Surrogate-model predictions

| Crystal | Method | Ideal work of separation (W$_{sep}$) [J m-2] |
|---|---|---|
| orthorhombic Ca$_2$Si(100) covered by rhombohedral KErTe$_2$(10-14) | estimated r2SCAN+rVV10 | 0.87 |